Neural-network predictions for materials that may not exist (not calculations):

We ran ML-r2SCAN meta-GGA on ScBe/amorphous HfO2 (remark: a learned potential made the glass) and found that its work per unit area to separate the interface without relaxation is 3.90 J/m2.
We ran ML-r2SCAN meta-GGA on largely disordered Re3Y/amorphous SiO2 (remark: a learned potential made the glass) and found that its work per unit area to separate the interface without relaxation is 3.20 J/m2.
When crystalline W3ScN4 on amorphous HfO2 with 7 O/nm² between them is calculated with ML-r2SCAN meta-GGA (remark: a learned potential made the glass), the work per unit area to separate the interface without relaxation is 4.23 J/m2.
When W3Sn/amorphous ZrO2 is calculated with ML-r2SCAN meta-GGA (remark: a learned potential made the glass), the work per unit area to separate the interface without relaxation is 0.77 J/m2.